# Values estimated by a neural network for possibly hypothetical materials (not calculations)

[ML-PBEsol + SOC] HoIn2 (space group P6_3/mmc, #194): electrical resistivity at 300 K = 30.9 μΩ cm
[ML-r2SCAN+rVV10] CrGeTe3 (space group R-3, #148): electron effective mass m* = 0.49 mₑ
[ML-r2SCAN meta-GGA] C2CsN34Si18Ta2W7 (space group Amm2, #38), neutral missing N atom (v(N)), N-rich: formation energy = 3.18 eV
[ML-r2SCAN meta-GGA] Hf2InPt2 (space group P4_2/mnm, #136): plasma energy = 3.54 eV
[ML-r2SCAN meta-GGA] NiPPd5 (space group P4/mmm, #123), (112) facet: work function φ = 4.92 eV
[ML-HSE06 hybrid DFT] O13Rb3Si2Ta3 (space group P3m1, #156): estimated band gap = 4.62 eV
[ML-r2SCAN+D3] a-As35Si10Te28Se27 (remark: a learned potential made the glass): estimated band gap excluding tail states = 1.39 eV
[ML-r2SCAN meta-GGA] Ba3Fe2O5 (space group Immm) (remark: without LO-TO splitting): highest optical phonon frequency at Γ = 514 1/cm
[ML-r2SCAN+rVV10] GeCl2 (2L) (remark: this method failed a lab check): separation work = 0.208 J/m2
[ML-r2SCAN meta-GGA] CoTb2Zn (space group P4/mbm, #127): bulk modulus B = 67 GPa
[ML-r2SCANh] Ga2Mg2N4Sr (space group Cm, #8): estimated band gap = 3.03 eV
[ML-r2SCAN+rVV10] amorphous Ta75Si16Ti9 oxide (remark: a learned potential made the glass): elastic modulus = 88 GPa
[ML-r2SCAN with HSE06 band edges] W on β-Ga2O3(001) (remark: this method failed a lab check): electron injection barrier = 0.25 eV
[ML-r2SCAN meta-GGA] Na3O4Ta (space group I-42m, #121): isotropic average of the lattice thermal conductivity tensor at 300 K without isotopic disorder (phonon Boltzmann equation, r2SCAN meta-GGA) = 6.1 W m-1 K-1
[ML-r2SCAN meta-GGA] Al2Mo4Na2O22TiV2 (space group P-1, #2): estimated band gap = 0.90 eV
[ML-r2SCAN meta-GGA] amorphous SiO2/HfO2 with a mixed-oxide dipole layer (75% Ti, 25% Nd) (remark: a learned potential made the glass; this method failed a lab check; the HfO2 is largely crystalline): ΔV_th = -0.186 V
[ML-r2SCAN+rVV10] As4La8PdRh3 (space group P2_1/m, #11): E_form = -1.22 eV per atom
[ML-r2SCAN+rVV10 with HSE06 band edges] orthorhombic V3B4 (001)/cubic CdTe (110) Schottky contact (remark: this method failed a lab check): electron injection barrier = 0.00 eV
[ML-HSE06 hybrid DFT] As2Cs2H2O7 (space group C2/c, #15): estimated band gap = 5.82 eV
[ML-r2SCAN meta-GGA] Cd2GeSe4 (space group I-42m): isotropic average of the lattice thermal conductivity tensor at 300 K without isotopic disorder (phonon Boltzmann equation, r2SCAN meta-GGA) = 2.82 W m-1 K-1
[ML-RPBE] CuHfNiSi2 (space group I-4m2, #119), (001) facet: *OH adsorption energy ΔE from RPBE = -1.28 eV
[ML-HSE06 hybrid DFT] AsCs4LiS5 (space group P-1, #2): estimated band gap = 2.77 eV
[ML-HSE06 hybrid DFT] Ba2LiN4Tc (space group P2_1/m, #11): estimated band gap = 2.45 eV
[ML-r2SCAN+rVV10 with HSE06 band edges] Er2MgSe4 spinel, Ge dopant on a Mg site (Ge(Mg)) (remark: further charges may be stable; 4f levels left out): (+/0) level relative to the valence band maximum = 1.02 eV
[ML-r2SCAN+rVV10 with HSE06 band edges] Pd(111) on SiC(110) (zinc blende structure): electron injection barrier = 0.89 eV
[ML-r2SCAN+rVV10] amorphous 63SnO2–20SiO2–17ZrO2 (mol%) (remark: a learned potential made the glass): elastic modulus = 111 GPa
[ML-r2SCAN meta-GGA] Ca3CoGa3Mn5 (space group P4/mmm, #123): bulk modulus B = 55 GPa
[ML-r2SCAN+rVV10] Be3Bi2Mg3Sb2 (space group P4_2/mmc, #131), calculated at 300 K: lattice thermal conductivity κ_pure of isotopically pure material = 3.5 W m-1 K-1
[ML-r2SCAN meta-GGA] ScSi2 (space group Cmmm, #65): plasma energy = 4.79 eV
[ML-r2SCAN meta-GGA] AlLaN12Ta6 (space group Pnma, #62): E_form = -1.32 eV per atom
[ML-r2SCAN+rVV10 with HSE06 band edges] GaSe (space group P63/mmc), F on Se's site, in the growth that favours it most (remark: further charges may be stable): defect formation enthalpy with the Fermi energy at midgap = 1.66 eV
[an ML model of a dielectric-dependent hybrid + SOC] Ca0.5Pb0.5TiO3/KSbO3 on Ca0.5Pb0.5Zr0.5Ge0.5O3(001) (remark: this method failed a lab check): barrier height for electrons going from Ca0.5Pb0.5TiO3 to KSbO3 = -2.25 eV